Read every value below as a machine-learned estimate of what the stated method would give, not as a calculation or measurement. Some random noise has been added.

Result for the B_Ge substitutional defect as a nearest neighbour of the Br-on-Si substitution in SiGe, ordered as zinc blende (the real alloy is random), ML-HSE06 level, pair dissociation energy (energy needed to split the neutral pair into isolated neutral defects): about 1.7 eV.
The short answer is that the ML-r2SCAN segregation energy (negative when the best interface site is more stable than a site inside the semiconductor) for an extra Zr atom between lattice sites placed at the Pt7Cu (relaxed from COD 9017665)-on-SiGe(110) interface (remark: an idealized interface) is -4.14 eV.
For the work of separation of the Ag(111)/B-ended TiB2(0001) (aluminium diboride structure) junction incorporating H at an areal density of 12.6 nm^-2 (remark: this method has passed no lab check, and failed one on pairs that react), ML-r2SCAN+rVV10 yields about 0.7 J/m2.
For the relaxed film-substrate work of separation for an interface holding Zr at a coverage of 1.29 ML between Bi(0001) and Sc-ended aluminium diboride-type ScB2(0001) (remark: not checked against measurements), the ML-r2SCAN value is 1.7 J/m2.
[ML-HSE06] The neutral-pair binding energy (positive when the pair is more stable than its separate neutral parts) for the Zn interstitial adjacent to an interstitial Nb atom in zinc-blende GaAs is 1.4 eV.
For interstitial B adjacent to a single La atom replacing Ge in germanium (remark: all defects neutral), the pairwise binding energy at the ML-HSE06 level of theory is 2.3 eV.
Modelling an overlayer of Zn(0001) on ζ-Fe2N-type W2C(101) with O impurities at 1.3e15 cm⁻² at the buried interface (remark: not checked against measurements) with ML-r2SCAN, one finds that the work of separation is 0.5 J/m2.
